Estimates, from a fitted model

# ML-estimated band gap energy [eV]; ML-estimated thermal conductivity [W/(m K)]; ML-estimated formation enthalpy [eV/atom]; ML-estimated bulk modulus K [GPa]; ML-estimated indentation hardness [GPa]
CeCuN2: 1.16 8.7 -1.01 150 8.1
KDyO2: 5.75 5.1 -3.08 90 3.96
Rb2CaTa2O7: 4.01 1.76 -2.98 90 6.6
Cs3.98Rb0.02SrSn3Se9: 2.07 0.383 -1.11 16 1.30
Nb0.2V2.8Ag2TeS6: 0.43 0.89 -0.77 76 3.24
Sr3FeSb0.03P2.97O12: 2.97 2.70 -2.93 90 5.7
Zr0.92Ge0.08O2: 5.41 4.62 -3.66 200 11.4
BiTe2: 0.16 1.91 -0.11 34 0.93
PbNb2S6: 1.09 1.69 -0.88 50 2.07
Tl2SbAlTe4: 0.73 0.368 -0.36 22 0.76
Ca2HAs: 1.51 3.31 -1.00 40 3.27
LaSbSe4: 1.17 0.91 -1.04 43 1.62
InNaOS: 2.99 3.30 -1.48 59 2.17
NaEuAs: 0.77 1.99 -1.07 37 2.35
Te4PbO9: 3.42 1.14 -1.13 42 3.08
Tl5Fe2Te6Sb3S4: 0.60 0.449 -0.30 26 0.79